Estimated by a model fitted to DFT

At the surrogate HSE06 level, the Mn_Al-O_i pair in wurtzite AlN (remark: shallow levels aren't counted) shows a ε(-1/-2) above the valence band maximum of 3.43 eV.
According to ML-estimated r2SCAN, the -2 state of interstitial Ge atoms in zinc-blende BAs has a migration barrier of 1.68 eV.
At the ML-estimated HSE06 level, the Re-on-Hf substitution adjacent to the V_O defect in HfO2 [Pca21] (remark: shallow levels aren't counted) shows a thermodynamic charge transition level (+1/0) from the valence band of 3.89 eV.
According to estimated HSE06, the S_O-Sn_Zr complex in monoclinic ZrO2 has a binding energy of the +6 complex of 0.31 eV.